ML estimates for materials that may not exist (not calculations):

formula & symmetry & case & method & remark & result \\
\hline
KGeO2 & P21/m & neutral Va_O center, O-rich & ML-r2SCAN & - & defect formation energy 3.62 eV \\
MgCaS2 & R-3m & - & ML-r²SCAN+rVV10 & - & mean lattice thermal conductivity with one isotope of each element at 300 K by the Boltzmann equation in r2SCAN 9.5 W/(m K) \\
C in the Mo matrix (T = 400 K) & - & - & ML-r2SCAN & - & free energy of segregation to grain boundaries -2.27 eV \\
TaScNi2O6 & R3 & (01-12) face & ML-r²SCAN+U & - & surface energy 1.38 J/m² \\
Si0.7Ca0.3O1.7 deposited on Si & - & - & ML-r²SCAN with hybrid band edges & a learned potential made the glass; this method failed a lab check & electron barrier 2.41 eV \\
NaNb0.25Ta0.75O3/NaSbO3 interface on a (001) SrSnO3 substrate & - & - & an ML model of a dielectric-dependent hybrid with spin–orbit coupling & this method failed a lab check & electron barrier from the first layer into the second -1.37 eV \\
La0.7B0.3O1.09N0.27 deposited on Si & - & - & ML-r²SCAN with hybrid band edges & a learned potential made the glass; this method failed a lab check & electron barrier 1.67 eV \\
CdS (111)A (F-43m) on NaLuS2 (0001) (R-3m) & - & - & ML-r²SCAN+rVV10 with HSE06 band edges & - & valence offset (film less substrate) 0.38 eV \\